Estimates, from a fitted model

# ML-estimated band gap [eV]; ML-estimated total thermal conductivity [W/(m K)]; ML-estimated highest optical phonon frequency [THz]
Ba5Ga4Se4S7: 2.88, 0.98, 11.8
Ca3.4La0.6Bi3: 0.27, 1.05, 5.82
GdFeMoSe5: 0.78, 1.42, 9.33
YAgGeS4: 2.61, 1.00, 12.3
BaDy1.3Gd0.7CaO5: 4.87, 1.38, 19.3
Cu8Si0.97Ge0.03Se6: 1.33, 0.87, 12.2
La0.051Ba0.799Ir4As12: 0.49, 4.56, 8.82
Li0.95Cs0.05CaAlF6: 12.29, 3.47, 18.8
LiTiCu3Te3Se: 1.35, 2.01, 10.9
Gd3TaO7: 4.52, 1.22, 25.3
I-42d LiGa2AgS4: 3.12, 1.84, 12.2
PbNd2Sn3S10: 1.37, 0.71, 10.6
Sr2Zn2Sb2O: 0.99, 1.43, 10.9
Ge0.99Si0.01Te: 0.65, 1.77, 4.51
Cd3Te2Mo0.98W0.02O10: 3.81, 1.05, 25.8
CsNdCd0.9In0.1Te3: 1.74, 0.59, 5.12
Eu3IrO7: 1.13, 3.34, 20.6
Ca2ZrS4: 2.43, 2.27, 11.2
CsSn0.18Ge0.82Br3: 2.35, 0.405, 6.25
TlPd2Cl5: 1.92, 1.05, 10.7
Cs2TeSe4: 1.56, 0.455, 7.45
Si0.11B0.89: 1.74, 30.2, 33.8